La2RaO4 in #63
functional: ML-r2SCAN
remark: without LO-TO splitting
highest optical phonon frequency at Γ: 507 1/cm

V3BaRbS4N4 in #123
functional: ML-r2SCAN
remark: without LO-TO splitting
highest optical phonon frequency at Γ: 1316 1/cm

TcAl5 in P6322
functional: ML-r2SCAN
remark: without LO-TO splitting
highest optical phonon frequency at Γ: 426 1/cm

AlCo2Nb2Sb in #122
functional: ML-r2SCAN
remark: without LO-TO splitting
highest optical phonon frequency at Γ: 353 1/cm

W2Fe4NbRbO15 in #8
functional: ML-r2SCAN+U+rVV10
remark: without LO-TO splitting
highest optical phonon frequency at Γ: 958 1/cm

Sb2O5 in I-42d
functional: ML-r2SCANh
remark: without LO-TO splitting
highest optical phonon frequency at Γ: 884 1/cm

indium arsenate in #13
functional: ML-r2SCAN
remark: without LO-TO splitting
highest optical phonon frequency at Γ: 808 1/cm

Al3K4Ge3O12Cl in #218
functional: ML-r2SCAN
remark: without LO-TO splitting
highest optical phonon frequency at Γ: 965 1/cm

Y17Bi6InO36 in P1
functional: ML-r2SCAN
remark: without LO-TO splitting
highest optical phonon frequency at Γ: 633 1/cm

Nb6Ga3Sn3Ge3Ir7 in P-1
functional: ML-r2SCAN
remark: without LO-TO splitting
highest optical phonon frequency at Γ: 272 1/cm

LiSr2Mn2N3 in C2/c
functional: ML-r2SCAN
remark: without LO-TO splitting
highest optical phonon frequency at Γ: 650 1/cm

PuTlO4 in #14
functional: ML-r2SCAN
remark: without LO-TO splitting
highest optical phonon frequency at Γ: 766 1/cm